Within ML-hybrid DFT (HSE06), SrCe3S6 [P21/m] is found to have an estimated E_gap of 0.0 eV.